{"compound": "LaNbO4", "space_group": "C2/c", "method": "ML-r2SCANh", "electronic contribution to the dielectric constant": 4.24}
{"compound": "Tm2Si3O9", "space_group": "P63/m", "method": "ML-HSE06", "electronic contribution to the dielectric constant": 2.67}
{"compound": "Bi2FeMnO6", "space_group": "P1", "method": "ML-r2SCAN+U and HSE06", "electronic contribution to the dielectric constant": 6.20}
{"compound": "CdSO4", "space_group": "F-43m", "method": "ML-r2SCAN", "electronic contribution to the dielectric constant": 2.17}
{"compound": "ZnMgCoF6", "space_group": "P-31c", "method": "ML-r2SCAN+U and HSE06", "electronic contribution to the dielectric constant": 2.22}
{"compound": "CaMgCdF6", "space_group": "P-31c", "method": "ML-r2SCAN+U and HSE06", "electronic contribution to the dielectric constant": 2.09}
{"compound": "Cu3SiO3", "space_group": "P2221", "method": "ML-HSE06", "electronic contribution to the dielectric constant": 5.14}
{"compound": "Ba3YIrO6", "space_group": "R-3c", "method": "ML-HSE06", "electronic contribution to the dielectric constant": 4.37}
{"compound": "Yb2O2(CO3)", "space_group": "Cmcm", "method": "ML-r2SCAN", "electronic contribution to the dielectric constant": 3.86}
{"compound": "Mg3W2H18", "space_group": "P-3", "method": "ML-r2SCAN", "electronic dielectric permittivity εel (r2SCAN meta-GGA)": 3.49}
{"compound": "AcHfO2N", "space_group": "Pc", "method": "ML-r2SCAN", "electronic dielectric permittivity εel (r2SCAN meta-GGA)": 5.63}
{"compound": "Ca3BeSe4", "space_group": "I4/mmm", "method": "ML-r2SCAN", "electronic dielectric permittivity εel (r2SCAN meta-GGA)": 5.57}
{"compound": "Ba2CoSi2O7", "space_group": "P-421m", "method": "ML-HSE06, on the structure from r2SCAN+U", "electronic contribution to the dielectric constant": 2.89}
{"compound": "K2RbBi3Te6", "space_group": "P21/c", "method": "ML-r2SCAN and r2SCAN+rVV10", "electronic contribution to the dielectric constant": 10.7}
{"compound": "CaMnF6", "space_group": "C2/m", "method": "ML-r2SCAN+U and HSE06", "electronic contribution to the dielectric constant": 2.26}
{"compound": "NiAl8W7O32", "space_group": "C2", "method": "ML-r2SCAN+U and HSE06", "electronic contribution to the dielectric constant": 4.91}
{"compound": "NaAuO2", "space_group": "Cmcm", "method": "ML-HSE06", "electronic contribution to the dielectric constant": 3.76}
{"compound": "Na5TlS4", "space_group": "C2/c", "method": "ML-HSE06", "electronic contribution to the dielectric constant": 3.83}
{"compound": "Zn2Si4HgSN8", "space_group": "P-1", "method": "ML-HSEsol", "electronic contribution to the dielectric constant": 4.82}
{"compound": "Zr2Ir2BiSb", "space_group": "Pm", "method": "ML-r2SCAN", "electronic contribution to the dielectric constant": 16.1}
{"compound": "Nd3Y2Al6P9O39", "space_group": "C2", "method": "ML-r2SCAN", "electronic contribution to the dielectric constant": 2.98}
{"compound": "ScP5", "space_group": "P21/m", "method": "ML-r2SCAN", "electronic dielectric permittivity εel (r2SCAN meta-GGA)": 13.6}
{"compound": "tetragonal Ru2Sn3", "method": "ML-r2SCAN", "electronic contribution to the dielectric constant": 27.6}
{"compound": "olivine Mg2GeO4", "method": "ML-HSE06", "electronic contribution to the dielectric constant": 2.91}